These calculated values have been blurred a little, so none is exact

{"formula": "θ-Al2O3", "case": "vacant Al site directly beside the Mg_Al substitutional defect", "xc": "approximate HSE06", "remark": "Mg_Al–v_Al(-3) may not be converged; Mg_Al–v_Al(-4) may not be converged; Mg_Al–v_Al can rearrange into a lower defect", "energy of the -3/-4 transition below the conduction band bottom [eV]": 3.72}
{"formula": "fluorite CaF2", "case": "vacant Ca site immediately neighbouring a vacancy left by a missing F atom", "xc": "approximate HSE06", "association energy for v_Ca(-1) + v_F(+1) → v_Ca–v_F(0) [eV]": 1.09}